Estimates from a network trained on simulations for materials that may not exist (not first-principles results)

ML-DFT-r2SCAN run on (11-23) Ti6Pd surface (R-3, no. 148) finished: surface energy γ = 2.01 J/m²
ML-r²SCAN, from the Fermi surface run on W3In (Pm-3n, no. 223) finished: mean plasma energy ħω_p = 4.54 eV
ML-DFT-r2SCAN run on Bi2O3 (bismuth(III) oxide) (Pccn, no. 56), (1 0 0) surface plane, from the bulk band edges finished: ionization energy = 5.22 eV
ML-r²SCAN+rVV10 run on LiGaSe2 (LGSe) (Pna2_1, no. 33), (1 0 0) surface plane finished: surface energy γ = 0.54 J/m²
ML-DFT-HSE06 run on Sr5Nb3O12F (P6_3/m, no. 176) finished: estimated band gap = 6.26 eV
ML-DFT-r2SCAN run on Mg2GaAl3 (P6_3/mmc, no. 194) finished: elastic shear modulus = 22.9 GPa
an ML model of a dielectric-dependent hybrid with spin–orbit coupling run on CaHf0.25Ti0.75O3/Ca0.5Pb0.5ZrO3 on BaHf0.25Ti0.75O3(001) (remark: this method failed a lab check) finished: VBO (first layer relative to the second layer) = -1.06 eV
ML-r²SCAN+rVV10 run on film of AlInAs2(100) [P-4m2] [zincblende (110)] on RbDyO2(10-14) [R-3m] (remark: this method failed a lab check) finished: ideal work of separation (W_sep) = 0.78 J/m²
ML-r²SCAN+rVV10 run on (1 0 0) GeC6P2H18Br4 surface (P2_1/c, no. 14) finished: ionization energy = 6.07 eV
ML-r²SCAN+rVV10 run on Rb2KCaF5 (P4/mmm, no. 123) finished: ΔHf = -3.37 eV per atom
ML-DFT-HSE06 run on GaAl3O6 (R-3), N on O's site (remark: further charges may be stable) finished: charge-state transition level (0/-) referenced to the VBM = 2.67 eV
ML-r²SCAN+rVV10 run on NaTlCuBr6 (C2, no. 5) finished: hole effective mass mp* = 5.0 m₀
ML-HSE06 with spin–orbit coupling run on MgS0.3125Se0.6875/In0.25Al0.75As heterojunction (substrate: GaSb(110)) (remark: this method failed a lab check) finished: CBO (second layer relative to the first layer) = -0.28 eV
ML-r²SCAN+rVV10 run on RbAuThTe3 (P6_3/m, no. 176) finished: estimated band gap = 1.26 eV
ML-PBEsol+U run on Sr6Ru3O14 (P3, no. 143) finished: total (electronic + ionic) dielectric constant = 13.8
ML-DFT-HSE06 run on CsBaP (F-43m, no. 216), antisite P on the Ba sublattice (P_Ba) (remark: further charges may be stable) finished: charge-state transition level (+/0) referenced to the VBM = 0.85 eV